Surrogate-model predictions

1. monoclinic HfO<sub>2</sub>, Ta–Cu complex (Ta<sub>Hf</sub>–Cu<sub>Hf</sub>): ML-hybrid DFT (HSE06) binding energy (positive if they attract) (Cu_Hf(-1) + Ta_Hf(+1) → Cu_Hf–Ta_Hf(0)) 0.47 eV